Surrogate-model predictions

When the Zr interstitial, q = +1 in ZnS (zinc-blende) is calculated with ML-r2SCAN, the activation energy for migration is 1.13 eV.
We ran ML-r2SCAN on Mo hopping via vacancies in SiC (F-43m) (3C, on C's site, paired with a vacancy of C, charge +1) and found that its hopping barrier for long-range diffusion is 5.96 eV.
When the Be_Zr-P_O complex in monoclinic ZrO2 is calculated with estimated HSE06, the equilibrium binding energy at the conduction band's bottom is 0.42 eV.
We ran ML-HSE06 on substitutional Si on the Ge site immediately neighbouring Co on the Ge sublattice in diamond-cubic Ge (remark: shallow levels aren't counted) and found that its 0/-1 ionization level above the VBM is 0.45 eV.